Estimates, from a fitted model

For each compound: ML-estimated C_13 [GPa]; ML-estimated bulk modulus [gigapascals]; ML-estimated thermal conductivity [W m⁻¹ K⁻¹]; ML-estimated shear modulus μ [GPa]
K4Li3Dy3Se8 | 18 30.9 1.09 18.9
ErAsO4 | 90 144 9.2 62